Learned estimates of DFT results for materials that may not exist (not first-principles results):

Zr$_2$NS (space group R3m); ML-r²SCAN; predicted bandgap 0.00 eV
Sn2Nb2O7 (space group P-1), (10-3) surface, from the bulk band edges; ML-HSE; ionization energy 6.44 eV
ZrSe$_2$O$_8$ (space group Pnma); ML-r²SCAN; effective mass of electrons 0.97 m₀
FeMnAs$_4$O$_{12}$ (space group C2/c); ML-r²SCAN+U; enthalpy of formation -1.51 eV per atom
(100) Sr$_3$NaGeSe$_3$ surface (space group I$\bar{4}$3m); an ML model of the study of adsorption in HSE06+D4 (starting from r²SCAN+rVV10's structures); adsorption energy of hydrogen from HSE06 with the D4 dispersion correction 0.24 eV
Ca$_3$AsP (space group C2/c); ML-TASK; predicted bandgap 2.40 eV
In0.875Al0.125P/In0.3125Al0.6875As on InP(001); ML-HSE06 + SOC (remark: this method failed a lab check); valence band step from In$_{0.3125}$Al$_{0.6875}$As to In$_{0.875}$Al$_{0.125}$P -0.20 eV
In5Ga5Ir2Au8 (space group P21/m); ML-r²SCAN; bulk modulus B 107 GPa
Al$_{24}$TiCr (space group P$\bar{4}$m2); ML-r²SCAN; shear modulus of elasticity 53 GPa
BaCs$_2$SiO$_4$ (space group Cmce), Nd replacing Ba; ML-HSE (remark: further charges may be stable; 4f levels left out); E(0/+1) - E$_{VBM}$ 4.93 eV
La2Pt4Ga3Si (space group P-4m2); ML-r²SCAN; predicted bandgap 0.00 eV
amorphous Sn65S19Zn16 oxide; ML-r²SCAN+rVV10 (remark: a learned potential made the glass); mass density 5.64 g cm⁻³